A fitted model's guesses for possibly hypothetical materials.

With ML-r²SCAN+rVV10, we obtain for amorphous In₂O₃-ZnO-SnO₂ (molar ratio 28.2:42.3:29.5) (remark: a learned potential made the glass) a density of 6.5 g/cm³. Calculations on Cd₄MnTe₅ [R3m] with ML-r²SCAN+rVV10 yield a formation energy of -0.5 eV/atom. Calculations on C7H6FNS [I-4] with ML-r²SCAN+rVV10 yield a formation energy of -0.1 eV/atom. Calculations on C₁₄H₁₅N₃O₃ [P4̄2₁m] with ML-r²SCAN+rVV10 yield a hole mass of 11 m_e. Calculations on GaZnAgSe₃ [Cm] with ML-r²SCAN yield a shear modulus of 21 GPa. Calculations on Ra₂Fr₄P₃SO₁₂ [P1̄] with ML-r²SCAN yield a shear modulus of 11 GPa. With an ML model of a dielectric-dependent hybrid + spin-orbit coupling, we obtain for β-Al₀.₇₅Ga₁.₂₅O₃/β-Al₁.₅Ga₀.₅O₃, strained to β-AlIn₀.₂₅Ga₀.₇₅O₃ (001) (remark: this method failed a lab check) an electron barrier from the first layer into the second of 0.7 eV. With ML-r²SCAN, we obtain for the gallium–molybdenum anti-site defect pair in GaCr₄Mo [F4̄3m] (charge: 0) an energy to exchange two nearby atoms of 1.2 eV. With ML-r²SCAN, we obtain for a dilute La impurity in fcc Cu a heat of solution from its element of 2.3 eV. Calculations on amorphous SiO₂–Na₂O–CaO–La₂O₃ (60.9 mol% SiO₂, 16.8 mol% Na₂O, 14.9 mol% CaO, 7.5 mol% La₂O₃) with ML-r²SCAN+rVV10 (remark: a learned potential made the glass) yield a Young's modulus of 62 GPa. Calculations on TaCs₂F₇ [C2/c] with ML-HSE06 yield an estimated band gap of 7.7 eV. With ML-r²SCAN, we obtain for Ga2SbNb3O12 [Cmmm] (remark: without LO-TO splitting) a highest zone-center phonon frequency of 841 cm-1. With ML-r²SCAN, we obtain for V₃Ni₅O [Cmmm] a phonon-limited resistivity at 300 K of 75 μΩ cm. With ML-r²SCAN+rVV10 with HSE06 band edges, we obtain for Hᵢ in SrPTe₃ [P2₁/c] (defect formation energy minimized over growth conditions) (remark: further charges may be stable) a formation energy with Fermi level in mid gap of 1.7 eV. Calculations on MgSe₀.₆₈₇₅Te₀.₃₁₂₅/Zn₀.₈₁₂₅Mg₀.₁₈₇₅Se, strained to ZnSe (001) with ML-HSE06 + spin-orbit coupling (remark: this method failed a lab check) yield an electron barrier from the first layer into the second of -0.3 eV. With an ML model of the study of adsorption in HSE06+D4 (starting from r²SCAN's structures), we obtain for the (110) face of Sn₂Tm₂O₇ [Fd3̄m] an adsorption energy of H by HSE06+D4 of -1.7 eV. Calculations on amorphous Hf45Zr32Ca23 oxide with ML-r²SCAN with HSE06's shift (remark: a learned potential made the glass; this method failed a lab check) yield an estimated Tauc gap of 5.4 eV. With ML-r²SCAN+rVV10, we obtain for a monoclinic Al₂O₃(100)/NbB₂(112̄0) stack, lattice match 3 (remark: this method failed a lab check) a work of separation of 1.2 J/m². Calculations on InNb3S6 [P6322] with ML-r²SCAN yield a phonon-limited resistivity at 300 K of 76 μΩ cm. Calculations on Nb₂Na₈SO₇ [I4̄] with ML-HSE06 yield an estimated band gap of 1.5 eV. With ML-r²SCAN+rVV10, we obtain for Hg3ThBr8 [R-3m] a formation energy of -1.0 eV/atom. Calculations on a dilute Ta solute in Sn [I41/amd] with ML-r²SCAN yield a heat of solution from its element of 2.2 eV. Calculations on Fe(110) on a ZrO2-ended BaZrO₃(001) (cubic perovskite structure) substrate with ML-r²SCAN+rVV10 (remark: this method failed a lab check) yield a work of separation of 1.5 J/m².